Estimated by a model fitted to DFT

According to estimated DFT-HSE06, Ta on Ga's site next to interstitial C in wurtzite GaN in P63mc has a binding energy (neutral pair from neutral constituents, energy cost of separating the pair) of 2.07 eV.
At the surrogate DFT-HSE06 level, a K interstitial neighboring Mg on a lattice site in diamond (carbon) shows a binding energy (neutral pair from neutral constituents, energy cost of separating the pair) of 5.95 eV.